The following values are all machine-learning estimates of the named functional's results, rather than calculations or measurements. Some random noise has been added.

Result for the Cu3Au(111)/rutile-type IrO2(110) junction incorporating S at a coverage of 0.60 ML (remark: this method has passed no lab check, and failed one on pairs that react), ML-predicted r2SCAN+rVV10 level, relaxed separation energy per unit area: about 1.44 J/m2.
Q: What is the ML-predicted r2SCAN+rVV10 work of separation (relaxed separated slabs minus the joined interface, per unit area, with the impurity on its preferred side) for the K(110)/TaN-ended tungsten carbide-type TaN(10-11) boundary decorated with 8.9e14 B atoms per square centimetre (remark: this method has passed no lab check, and failed one on pairs that react)? A: 1.5 J/m².
In the ML-predicted r2SCAN description of a layer of Ir(001) on a substrate of Ta3N5(011) (pseudobrookite structure) with 11.6 atoms/nm² of S sandwiched between them (remark: not checked against measurements), the separation energy per unit area (after relaxation, impurity kept on the side that minimizes the energy) is 0.26 J/m2.
We consider rhombohedral MoB2-type MoB2(01-12) coated with Tl(0001), with 0.42 ML of B at the boundary (remark: not checked against measurements), for which the ML-predicted r2SCAN impurity-modified work of separation is 1.1 J/m².
Checked the ML-predicted r2SCAN relaxed work of separation (cost per unit area of detaching the film, with the impurity on the more favourable face) for Mo-ended SrMoO3(001) (cubic perovskite structure) covered first with 7.4e14 atoms/cm² of S and then with Cd(0001) (remark: not checked against measurements) and got 0.9 J/m².
Note that the ML-predicted r2SCAN+rVV10 relaxed work of separation (cost per unit area of detaching the film, with the impurity on the more favourable face) for Ir(001) in contact with rhenium trioxide-type ReO3(110) across an interface containing S at 5.9 atoms per nm² (remark: this method has passed no lab check, and failed one on pairs that react) is about 0.4 J/m².
In ML-predicted r2SCAN+rVV10, the work of separation (relaxed separated slabs minus the joined interface, per unit area, with the impurity on its preferred side) associated with the CuAu(101)/TaC(001) (rock salt structure) stack with S at a coverage of 1/4 ML between the layers (remark: this method has passed no lab check, and failed one on pairs that react) is about 0.84 J/m².
For a system consisting of CuPd(110)/Mo2N(001) (anti-anatase structure) with Mg at a dose of 8.3e14 cm^-2 between film and substrate (remark: this method has passed no lab check, and failed one on pairs that react), the ML-predicted r2SCAN+rVV10 relaxed work of adhesion is 2.7 J/m2.
[ML-predicted r2SCAN+rVV10] The work of separation after relaxation for the Sb(0001)/wurtzite-type AlN(11-20) stack with an amount of Mg equivalent to 0.86 ML between the layers (remark: this method failed its lab check) is 1.2 J/m².
